Properties predicted by machine learning for possibly hypothetical materials.

Compound	Theory	Result
F-43m TiCoSb(110)/P63/mmc MoTe2(0001) heterostructure	ML-r²SCAN+rVV10 with HSE06 band edges	ΔE_v (TiCoSb relative to MoTe2) 0.19 eV
P63mc ZnS(10-10) [4H polytype] on P21/c TaON(111)	ML-r²SCAN+rVV10 with HSE06 band edges	ΔE_v (ZnS relative to TaON) 0.97 eV
I-42d CuInSe2(110) on P3221 SiO2(10-11), fit 2	ML-r²SCAN+rVV10 with HSE06 band edges	ΔE_v (CuInSe2 relative to SiO2) 3.58 eV
R-3m NaInS2(10-14)/F-43m InP(110) heterostructure	ML-r²SCAN+rVV10 with HSE06 band edges	ΔE_v (NaInS2 relative to InP) -1.35 eV
Fm-3m PbS(100) on F-43m BeTe(110)	ML-r²SCAN+rVV10 with HSE06 band edges	ΔE_v (PbS relative to BeTe) 0.15 eV
Fm-3m CaF2(110)/P4/nmm BaHBr(001) heterostructure	ML-r²SCAN+rVV10 with HSE06 band edges	ΔE_v (CaF2 relative to BaHBr) -3.44 eV
P42/mnm MgF2(100)/P21/m TiS3(10-1) heterostructure, coincidence cell 2	ML-r²SCAN+rVV10 with HSE06 band edges	ΔE_v (MgF2 relative to TiS3) -5.85 eV
P6322 BaAl2O4(0001)/Fd-3m Ge(100) heterostructure	ML-r²SCAN+rVV10 with HSE06 band edges	ΔE_v (BaAl2O4 relative to Ge) -3.98 eV
P4/nmm LaOCl(001)/I4/mmm Ca4As2O(001) heterostructure	ML-r²SCAN+rVV10 with HSE06 band edges	ΔE_v (LaOCl relative to Ca4As2O) -4.01 eV
Pm-3m BaZrO3(100)/P63mc BeO(11-20) heterostructure	ML-r²SCAN+rVV10 with HSE06 band edges	ΔE_v (BaZrO3 relative to BeO) 0.80 eV
Fm-3m CaS(100) on P63/mmc MgMoN2(10-12)	ML-r²SCAN+rVV10 with HSE06 band edges	ΔE_v (CaS relative to MgMoN2) -1.94 eV
P42/mnm TiO2(100)/I-42d CuInS2(110) heterostructure	ML-r²SCAN+rVV10 with HSE06 band edges	ΔE_v (TiO2 relative to CuInS2) -2.35 eV
F-43m BN(110)/P-3m1 La2O3(0001) heterostructure	ML-r²SCAN+rVV10 with HSE06 band edges	ΔE_v (BN relative to La2O3) 0.41 eV
F-43m BeTe(110)/R-3m LaCuO2(11-20) heterostructure	ML-r²SCAN+rVV10 with HSE06 band edges	ΔE_v (BeTe relative to LaCuO2) 1.16 eV
I41/a HfGeO4(001) on I-42m Zr3GeO8(001)	ML-r²SCAN+rVV10 with HSE06 band edges	ΔE_v (HfGeO4 relative to Zr3GeO8) -0.23 eV
Fm-3m NaBr(100)/P63mc GaN(10-10) heterostructure	ML-r²SCAN+rVV10 with HSE06 band edges	ΔE_v (NaBr relative to GaN) -1.44 eV